Predictions of a model fitted to DFT for possibly hypothetical materials (not calculations).

According to ML-r2SCAN meta-GGA, the (103) surface of tetragonal MoPt₉Al₂ (P4/mmm) has a γ_surf of 1.94 J m⁻².
At the ML-r2SCAN meta-GGA level, the Tl/ZnS(110) interface shows an interfacial energy of 0.39 J m⁻².
At the ML-HSE06 hybrid DFT level, As₄₀Ge₂₅Si₁₀Te₂₅ glass (remark: a learned potential made the glass) shows a predicted gap without tail states of 1.46 eV.
According to ML-r2SCAN meta-GGA, a neutral manganese vacancy (V_Mn) in rhombohedral manganese ferrite (R3̄) (Mn-rich) has a formation energy E_f of 4.80 eV.